Neural-network predictions for materials that may not exist (not calculations).

YNi2P2C [#115] by ML-r2SCAN meta-GGA → intrinsic resistivity at 300 K 32.7 μΩ-cm
Mo(110) on N-ended Ti3AlN(001) (antiperovskite structure) by ML-r2SCAN+rVV10 (remark: this method failed a lab check) → work of interfacial separation per unit area 3.84 J/m²
Ta4ReC3 [#187], (10-12) slab by ML-r2SCAN meta-GGA → surface energy per unit area 2.98 J/m²
monolayer TiS3 on Au(110) by ML-r2SCAN+rVV10 with HSE06 band edges (remark: this method failed a lab check) → n-type Schottky barrier height 0.22 eV